Properties predicted by machine learning

According to ML-HSE06 on a learned potential's paths, Cd vacancy diffusion in Cd7 Hg1 Te8 (#216) (ion charge: 2, path: the easiest) has a migration barrier Em of 1.1 eV.

At the ML-r2SCAN on a learned potential's paths level, O vacancy diffusion in barium ruthenate (BaRuO3) (#62) (path: the easiest) shows a migration barrier Em of 1.7 eV.

According to ML-HSE06 on a learned potential's paths, Te migration by the vacancy mechanism in K3AlTe3 (P21/c) (charge: -2, path: the easiest) has a migration barrier Em of 0.6 eV.

At the ML-r2SCAN on a learned potential's paths level, Sn_{i} diffusion in Mo1 Sn2 (#139) (path: the easiest) shows a migration barrier Em of 0.4 eV.

At the ML-r2SCAN on a learned potential's paths level, Pd migration by the interstitial mechanism in Zn2Pd3Ta2 (R3m) (path: the easiest) shows a migration barrier Em of 0.5 eV.

At the ML-r2SCAN on a learned potential's paths level, La migration by the vacancy mechanism in La2Be2GeO7 (P-421m) (charge: 2, path: the easiest) shows a migration barrier Em of 2.5 eV.

According to ML-HSE06 on a learned potential's paths, Ca vacancy diffusion in calcium chromate (CaCrO4) (#14) (ion charge: 2, path: the easiest) has a migration barrier Em of 1.5 eV.

At the ML-HSE06 on a learned potential's paths level, Co vacancy diffusion in C24H32CoN10O10 (#2) (ion charge: -1, path: the easiest) shows a migration barrier Em of 1.5 eV.